Surrogate-model predictions

- P63/mmc V2AlC(0001) on P42/mnm CoGa3(111): ML-predicted r2SCAN+rVV10 interface separation energy 4.09 J/m^2
- I4/mmm In(101) on P21/m ZrTe3(001): ML-predicted r2SCAN+rVV10 interface separation energy 0.62 J/m^2
- KN3(100)/NaHoS2(0001) stack: ML-predicted r2SCAN+rVV10 interface separation energy 0.3 J/m^2
- TiW(100) [bcc (100)]/MgSb2O6(100) stack: ML-predicted r2SCAN+rVV10 (remark: this method failed a lab check: work of separation) interface separation energy 4.15 J/m^2
- anti-anatase-structured Mo2N(001) covered by Ir(111): ML-predicted r2SCAN+rVV10 (remark: this method has passed no lab check, and failed one on pairs that react) work of interfacial separation per unit area 4.17 J/m^2
- Ho2O2Se(01-11)/CsCuO(110) stack: ML-predicted r2SCAN+rVV10 interface separation energy 0.38 J/m^2
- ZrIr3(111)/Mo5Si3(101) stack: ML-predicted r2SCAN+rVV10 interface separation energy 4.94 J/m^2
- TiSi2(111) [Fddd]/PtGe(001) stack: ML-predicted r2SCAN+rVV10 interface separation energy 2.24 J/m^2